compound; space group; theory; estimated band gap [eV]
H31C22N15O9; P-1, No. 2; ML-DFT-r2SCAN; 2.84
AgPt4Se8; F-43m, No. 216; ML-DFT-r2SCAN; 0.00
CaBeInCN; P21, No. 4; ML-DFT-r2SCAN; 1.30
Sc2NbSi3; C2/m; ML-DFT-r2SCAN; 0.00
CaHf7C8; Fm-3m, No. 225; ML-DFT-r2SCAN; 0.00
RbCu3Se2; C2, No. 5; ML-DFT-r2SCAN; 0.86
LiBa3NbSe6; Pnma; ML-DFT-r2SCAN; 1.05
Nb6Bi4N10O5F5; P1; ML-DFT-r2SCAN; 0.00